Machine-learning estimates, not calculations

ML-HSE06 predicts that the nearest-neighbour pair of one Ti atom in place of a host Hf atom and the In_Hf substitutional defect in polar orthorhombic HfO2 has a complex binding energy, In_Hf(-1) + Ti_Hf(0) → In_Hf–Ti_Hf(-1) of 0.12 eV.
estimated r2SCAN predicts that Bi on Si moving with a neighbouring V_Si in the +3 charge state in SiC (space group P63mc) (4H) has a migration enthalpy of 5.96 eV.